Estimates, from a fitted model

ML-estimated fundamental band gap [electronvolts]
HfTe4Tl4 0.91
Cs3Sb0.57Bi1.43Cl9 [P321] 2.87
Al2S4Sr [Fddd] 4.93
Ta6Sr3O11 0.89
TlBi0.92I0.08S2 0.82
GeNd2S5 2.35
Eu2Ge2MnOSe6 2.00
Hg0.997Y0.003O [Fm-3m] 2.19
ZrHg3Se0.8Te1.2Cl6 2.56
AlB14Rh 1.77
Ag6Br0.75Cl0.25PS5 2.04
RbLiSnF6 7.45
N2Al0.85Ga0.15C 4.29
Tl2BaSnS4 2.20
Mg0.29Zn0.71Ga2O4 4.62
Rb3AlSb2 1.21
AsO 3.34
Ba2MnGe2Te6O 1.18
La0.95Se0.05MnO3 1.32
Ba1.2Ca1.8As2 1.73
EuO6RbSe2 2.71
P0.85Si0.15 0.98
Br2O4Sr 3.19
Ba3Br2O5Yb2 [I4/mmm] 3.44
Na0.5Sn1.4GePb0.35S4 1.91
Ba3Te3SO12 4.08
CuBr2O6 2.82
Sb0.002B0.003Pb0.999Se0.999 0.25
Rb2AgBiCl4.1I1.9 2.36
Al2Mo3S12 1.87
HgICl 3.11
Mo0.01Sn0.99S2 2.14